Estimates for ideal, clean interfaces

- Fm-3m ZrB12(111) on P42/mnm IrO2(101): surrogate r²SCAN+rVV10 work of separation 4.61 J/m²
- AuBr(001) [P4_2/ncm] with a ZnTe(100) [F-43m] overlayer: surrogate r²SCAN+rVV10 work of separation 0.31 J/m²
- Al4C3(0001) [R-3m] with a Ti2GaN(0001) [P6_3/mmc] overlayer: surrogate r²SCAN+rVV10 (remark: this method failed a lab check: work of separation) work of separation 2.49 J/m²
- AuSn(10-11) [P6_3/mmc] with a Nb(110) [Im-3m] overlayer: surrogate r²SCAN+rVV10 work of separation 2.89 J/m²
- Cu(001)/TiC(001) interface: surrogate r²SCAN+rVV10 (remark: this method has passed no lab check, and failed one on pairs that react) work of separation 2.43 J/m²
- Fm-3m Pd(110) on Pm-3m Pd3Sn(111): surrogate r²SCAN+rVV10 work of separation 3.02 J/m²
- ThNiSn(110) [F-43m] with a Ru(10-11) [P6_3/mmc] overlayer: surrogate r²SCAN+rVV10 (remark: this method failed a lab check: work of separation) work of separation 3.64 J/m²
- Bi2MgO6(100) [P4_2/mnm] with a WP2(010) [Cmc2_1] overlayer: surrogate r²SCAN+rVV10 (remark: this method failed a lab check: work of separation) work of separation 3.67 J/m²
- Bi12SiO20(110) [I23] with a SrCl2(110) [Fm-3m] overlayer: surrogate r²SCAN+rVV10 work of separation 0.77 J/m²
- Hf(10-10) [P6_3/mmc] with a Mo(111) [Im-3m] overlayer: surrogate r²SCAN+rVV10 work of separation 4.46 J/m²
- Sc(0001)/NaTaO3(120) interface: surrogate r²SCAN+rVV10 (remark: this method failed a lab check: a work of adhesion's change between two substrates) work of separation 2.42 J/m²
- Pd(111) [Fm-3m] with a Pb(100) [Fm-3m] overlayer: surrogate r²SCAN+rVV10 work of separation 2.82 J/m²